Surrogate-model predictions

According to ML-predicted r²SCAN+rVV10, a TaSi2(0001) (P6422)/NbGe2(0001) (P6222) stack has an ideal work of separation of 4.8 J m⁻². At the ML-predicted r²SCAN+rVV10 level, a TaSi2(0001) (P6422)/CsPbCl3(100) (Pm-3m) stack (remark: this method failed a lab check: work of separation) shows an ideal work of separation of 1.1 J m⁻².